# ML estimates

- magnesium orthostannate (space group #64), Sc atom occupying a Mg lattice site: ML-DD-RSH-CAM (remark: further charges may be stable) (−1/0) charge transition level above the VBM 6.2 eV
- lanthanum molybdenum oxide La7Mo8O24 (space group #1): ML-r2SCAN+U average electron effective mass 10 mₑ
- Te2Si (space group #62), Te vacancy migration, path: the easiest: ML-r2SCAN on a learned potential's paths barrier height for migration 0.7 eV
- BaSn0.5Ge0.5O3–Ca0.5Pb0.5Hf0.5Ge0.5O3 heterointerface, pseudomorphic on KTaO3(001): an ML model of a dielectric-dependent hybrid + SOC (remark: this method failed a lab check) CBO (Ca0.5Pb0.5Hf0.5Ge0.5O3 relative to BaSn0.5Ge0.5O3) 3.5 eV
- Zr3Nb3O3N7 (space group Cm): ML-r2SCAN estimated band-gap energy 1.7 eV
- TiTeO4 (space group #33), Te vacancy migration, ion charge: 2, path: the easiest: ML-r2SCAN on a learned potential's paths barrier height for migration 1.9 eV
- film of AlN(11-20) on MoSe2(0001): ML-r2SCAN+rVV10 (remark: this method failed a lab check) work of separation per unit area 0.4 J/m2
- yttrium indium sulfide YInS3 (space group #36), (0 1 0) surface plane, from the bulk band edges: ML-HSE06 ionization energy 7.1 eV
- K2S(110) contacted by Na(100), fit 3: ML-r2SCAN+rVV10 with HSE06 band edges (remark: this method failed a lab check) ΦBn 0.5 eV
- amorphous Co57Fe23B11Ta9: ML-r2SCAN (remark: a learned potential made the glass) E_form 0.0 eV per atom
- amorphous Zr75Cu25 oxide: ML-r2SCAN+rVV10 (remark: a learned potential made the glass) Young's modulus 128 GPa
- ZrCd3–amorphous Al2O3 interface: ML-r2SCAN (remark: a learned potential made the glass; this method failed a lab check) EWF 3.8 eV
- palladium silver antimonide Pd4AgSb (space group #12): ML-r2SCAN estimated band-gap energy 0.0 eV
- Ti3C2Cl2/single-layer ZrS2 junction: ML-r2SCAN+rVV10 Wad (unrelaxed) 0.2 J/m2
- Ra-Rh-Pd compound RaRhPd4 (space group #51): ML-r2SCAN K0 97 GPa
- Zn/O-terminated diamond(111) interface: ML-r2SCAN specific interfacial energy -2.9 J/m2
- Mg2SnSiP4 (space group #7): ML-r2SCAN+rVV10 K0 71 GPa
- La0.5Bi0.5Sc0.5In0.5O3–KNbO3 heterointerface, pseudomorphic on SrTiO3(001): an ML model of a dielectric-dependent hybrid + SOC (remark: this method failed a lab check) CBO (KNbO3 relative to La0.5Bi0.5Sc0.5In0.5O3) -1.9 eV
- rubidium zinc aluminum fluoride RbZnAlF6 (space group #62): ML-r2SCAN and r2SCAN+rVV10 electronic part of the relative permittivity (εel) 2.1
- Ti-Au-Al compound Ti2Au3Al (space group #10), (0 0 1) surface plane: ML-r2SCAN work function 4.5 eV
- niobium nitride Nb24N13 (space group #6), neutral N vacancy, μ_N at the N-rich limit: ML-r2SCAN formation energy E_f 2.3 eV
- BiMnSbO6 (space group #163): ML-r2SCAN+U modulus of rigidity (G) 73 GPa
- Nb-Al-Sn-Bi compound Nb6Al3Sn3Bi (space group #123), (0 0 1) surface plane: ML-r2SCAN work function 4.5 eV
- Ta-Rh-Ir compound Ta6Rh5Ir (space group #71): ML-r2SCAN bare plasma frequency ωpl 6.7 eV